LaW₅Sb₁₈ (space group No. 156); ML-r2SCAN; ΔH_f: -0.01 eV atom⁻¹
SrMnNpO₅ (space group No. 2); ML-r2SCAN+U; ΔH_f: -2.96 eV atom⁻¹